Estimates, from a fitted model

# ML-estimated bulk modulus K [gigapascals]; ML-estimated T_m [kelvin]
GdPd2Sb2, 90 1515
Li2NiO5S, 75 1270
BIr2P, 269 1684
CeOTe, 73 2008
NH5CoP3O10, 38.5 709
InP0.68Sb0.32, 61 1047
B5Eu3LaO12, 96 1525
Ba0.92Ni4Sb5.83Sn6.17, 85 1068
O3Zr2, 182 2273
AlAsFeO5, 81 1466
Pt2Si2Tb, 168 1978
CuPrTaW, 111 1533
RuSi2, 199 1839
MgSi, 61 1164
Eu0.92Pd0.08, 15.4 987
Ho2O11Sr3V2, 102 2012